Machine-learning estimates, not calculations

With surrogate r2SCAN+rVV10, we obtain for Pb(111) deposited on TaB(101) (CrB structure) (remark: this method has passed no lab check, and failed one on pairs that react) a work of separation of 2 J/m².

Calculations on the HoAs(100)/RbPrSe2(10-14) interface with surrogate r2SCAN+rVV10 (remark: this method failed a lab check: work of separation) yield a work of separation of 0.7 J/m².

Calculations on the HoMg(110)/K2S(111) interface with surrogate r2SCAN+rVV10 (remark: this method failed a lab check: work of separation) yield a work of separation of 0.4 J/m².

Calculations on the Ta2Si(112)/GaF3(0001) interface with surrogate r2SCAN+rVV10 (remark: this method failed a lab check: work of separation) yield a work of separation of 3 J/m².

Calculations on the cubic ZrO2(111)/KLaO2(0001) interface with surrogate r2SCAN+rVV10 yield a work of separation of 0.4 J/m².

With surrogate r2SCAN+rVV10, we obtain for the Y2BiO2(001)/ScGe2(010) interface a work of separation of 3.1 J/m².

With surrogate r2SCAN+rVV10, we obtain for the K2Te(111)/Zr3GeO8(101) interface a work of separation of 1.1 J/m².

Calculations on the ZrIr3(111)/MgAu(111) interface with surrogate r2SCAN+rVV10 yield a work of separation of 2.8 J/m².

With surrogate r2SCAN+rVV10, we obtain for the PtAl(110)/TlErS2(0001) interface (remark: this method failed a lab check: work of separation) a work of separation of 0.8 J/m².

With surrogate r2SCAN+rVV10, we obtain for the Ca(111)/rhombohedral InSe(0001) interface (remark: this method failed a lab check: work of separation) a work of separation of 1.8 J/m².

With surrogate r2SCAN+rVV10, we obtain for Be(0001) deposited on CoSi2(110) (fluorite structure) (remark: this method has passed no lab check, and failed one on pairs that react) a work of separation of 3 J/m².

Calculations on the YGe(010)/TbZn(100) interface with surrogate r2SCAN+rVV10 yield a work of separation of 2.4 J/m².

Calculations on R-3c Zr3O(10-11) on Fm-3m Cu(110) with surrogate r2SCAN+rVV10 yield a work of separation of 3.4 J/m².

Calculations on Im-3m Nb(110) on P63/mmc CuScO2(10-10) with surrogate r2SCAN+rVV10 (remark: this method failed a lab check: work of separation) yield a work of separation of 2.4 J/m².

Calculations on Mo(110) deposited on Li2O(111) (antifluorite structure) with surrogate r2SCAN+rVV10 (remark: this method failed a lab check: a work of adhesion's change between two substrates) yield a work of separation of 0.8 J/m².

With surrogate r2SCAN+rVV10, we obtain for the PtGe2(010)/bcc W(110) interface a work of separation of 3.6 J/m².

Calculations on Fd-3m Fe3O4(100) on Fm-3m SrS(100) with surrogate r2SCAN+rVV10 (remark: this method failed a lab check: work of separation) yield a work of separation of 0.9 J/m².

Calculations on the Ru2Si(010)/Ca2Nb2O7(110) interface with surrogate r2SCAN+rVV10 (remark: this method failed a lab check: work of separation) yield a work of separation of 1 J/m².

Calculations on Fm-3m CaF2(110) on P21/m In6S7(101) with surrogate r2SCAN+rVV10 yield a work of separation of 0.4 J/m².

Calculations on the Sn(110)/MgPSe3(0001) interface with surrogate r2SCAN+rVV10 (remark: this method failed a lab check: work of separation) yield a work of separation of 0.3 J/m².

With surrogate r2SCAN+rVV10, we obtain for the K2MgH4(001)/TlBiS2(01-12) interface a work of separation of 0.3 J/m².

Calculations on the LaSn3(100)/CaIn2P2(0001) interface with surrogate r2SCAN+rVV10 (remark: this method failed a lab check: work of separation) yield a work of separation of 1.7 J/m².

Calculations on the Ni3N(0001)/RuS2(100) interface with surrogate r2SCAN+rVV10 (remark: this method failed a lab check: work of separation) yield a work of separation of 2.7 J/m².

With surrogate r2SCAN+rVV10, we obtain for the W2B(001)/LiF(100) interface (remark: this method failed a lab check: work of separation) a work of separation of 0.7 J/m².